Estimates for ideal, clean interfaces

Formula & Theory & Remark & Work of separation [J/m²] \\
\hline
Cmcm ZrSi2(001) covered by C2/m CoGe(100) & ML-estimated r2SCAN+rVV10 & - & 2.93 \\
I4/mmm NbPd3(112) covered by P2_1/c MoO2(100) & ML-estimated r2SCAN+rVV10 & - & 2.49 \\
P4/mmm Ca3BN3(110) covered by Pnma Ni3B(011) & ML-estimated r2SCAN+rVV10 & this method failed a lab check: work of separation & 2.47 \\
P6_3/mmc Re(0001) covered by Fd-3m YNi2(110) & ML-estimated r2SCAN+rVV10 & - & 4.24 \\